Learned estimates of DFT results for known or invented materials.

* RaTiO3 [Amm2], radium vacancy migration, ion charge: 3, path: the easiest: ML-HSE06 on a learned potential's paths migration barrier 3.97 eV
* wurtz-stannite Cu2ZnSiS4 (010)/PbFCl-type CaHBr (001) heterojunction: ML-r²SCAN+rVV10 with HSE06 band edges valence offset (film less substrate) 1.49 eV
* Zr8H30C5N26O10 [P-1]: ML-r²SCAN+rVV10 hole mass 9.4 m_e
* In0.8125Al0.1875As0.6875P0.3125–In0.875Ga0.125P heterointerface on a (001) InP substrate: ML-HSE06+SOC (remark: this method failed a lab check) electron barrier from the first layer into the second 0.08 eV